| Crystal | Space group | Functional | Remark | Result |
|---|---|---|---|---|
| Pt3Re6Ti6N7 | P-6m2, no. 187 | ML-PBEsol | - | bulk modulus 320 GPa |
| cubic Co2MnSi(110)/hexagonal ZnO(11-20) interface | - | ML-r2SCAN+rVV10 | this method failed a lab check | work of separation 1.69 J/m² |